Predictions of a model fitted to DFT for known or invented materials (not simulated directly)

ML-r2SCAN meta-GGA run on Cu1 Pa1 S4 Tl1 (space group No. 11) finished: interband ε2 (0.5 eV) = 2.62
ML-r2SCAN meta-GGA run on BaRhSn2Si (space group I4mm) finished: interband ε2 (0.5 eV) = 53
ML-r2SCAN meta-GGA run on Ba4 Mg3 Pd1 (space group No. 123) finished: interband ε2 (0.5 eV) = 55
ML-r2SCAN meta-GGA run on Sr14La2Al28GaPd22Se7 (space group R3) finished: interband ε2 (0.5 eV) = 56
ML-r2SCAN meta-GGA run on In1 W4 Zn3 (space group No. 47) finished: interband ε2 (0.5 eV) = 44.2
ML-r²SCAN+rVV10 run on As1 Se4 Te1 (space group No. 12) finished: interband ε2 (0.5 eV) = 12.6
ML-r2SCAN meta-GGA run on In2 Pt1 Si1 (space group No. 11) finished: interband ε2 (0.5 eV) = 48
ML-r2SCAN meta-GGA run on In1 Np7 Si17 (space group No. 71) finished: interband ε2 (0.5 eV) = 76
ML-r2SCAN meta-GGA run on Lu8Zr12Zn5Si5 (space group Pmn21) finished: interband ε2 (0.5 eV) = 63
ML-r2SCAN meta-GGA run on PdPt2Sn4 (space group R-3m) finished: interband ε2 (0.5 eV) = 53
ML-r2SCAN meta-GGA run on Hf2 Pt9 Rh3 Ti10 (space group No. 187) finished: interband ε2 (0.5 eV) = 73
ML-r2SCAN meta-GGA run on Ag2 Sb3 Sr1 (space group No. 63) finished: interband ε2 (0.5 eV) = 47
ML-r2SCAN meta-GGA run on La2 Pt1 Rh3 (space group No. 225) finished: interband ε2 (0.5 eV) = 52
ML-r2SCAN meta-GGA run on F3 Ge5 Nd1 Sc6 (space group No. 143) finished: interband ε2 (0.5 eV) = 19.2
ML-r2SCAN meta-GGA run on RbNi3F9 (space group P6/mmm) finished: interband ε2 (0.5 eV) = 4.9
ML-r2SCAN meta-GGA run on Re3Si4 (space group I4/mmm) finished: interband ε2 (0.5 eV) = 17.1
ML-r2SCAN meta-GGA run on Be1 Ge4 Mg1 Y4 (space group No. 160) finished: interband ε2 (0.5 eV) = 14.9
ML-r2SCAN meta-GGA run on N2 Ru1 Y4 (space group No. 12) finished: interband ε2 (0.5 eV) = 27.2
ML-r2SCAN meta-GGA run on Au4 Co2 Pd3 Zr5 (space group No. 2) finished: interband ε2 (0.5 eV) = 61
ML-r2SCAN meta-GGA run on Al5 Ca1 Ir6 (space group No. 70) finished: interband ε2 (0.5 eV) = 61
ML-r2SCAN meta-GGA run on Ge2 La1 (space group No. 74) finished: interband ε2 (0.5 eV) = 56
ML-r2SCAN meta-GGA run on Ag1 Cu1 Se12 Ta6 (space group No. 12) finished: interband ε2 (0.5 eV) = 17.5
ML-r2SCAN meta-GGA run on Ag1 Au1 Co12 Pd12 Pt6 (space group No. 123) finished: interband ε2 (0.5 eV) = 93
ML-r2SCAN meta-GGA run on Mo1 Sb2 (space group No. 140) finished: interband ε2 (0.5 eV) = 34.5